Compound  Space group  Case  Theory  Remark  Result
InGaAs (68.75% In)/In0.125Al0.8125Ga0.0625As0.5625Sb0.4375 heterostructure, strained to Al0.8125Ga0.1875Sb (001)  -  -  ML-HSE06 with spin–orbit coupling  this method failed a lab check  hole barrier from the first layer into the second 0.1 eV
SmNbO4  I41/a  Sm_i  ML-r2SCAN with HSE06 band edges  further charges may be stable; 4f levels left out  transition level above valence band (+1/0) 4.2 eV
PtPTe  Pbcn  -  ML-r2SCAN+rVV10  -  estimated band gap 0.8 eV
Sb  R-3m  dilute Sn impurity  ML-r2SCAN+rVV10  -  heat of solution from its element 0.1 eV
In8Mo7IrPt8  I4mm  (100)-oriented surface  ML-r2SCAN  -  work function 4.5 eV
Sr2Y2O5  C2/m  temp. 300 K  ML-r2SCAN  -  isotopically pure lattice thermal conductivity 7 W/(m K)
amorphous IGTO (Sn:In:Ga = 47:43:10)  -  -  ML-r2SCAN  a learned potential made the glass  static dielectric constant 15
ScZrAg6  C2/m  (100)-oriented surface  an ML model of the study of adsorption in HSE06+D4 (starting from r2SCAN's structures)  -  adsorption energy of H by HSE06+D4 -0.6 eV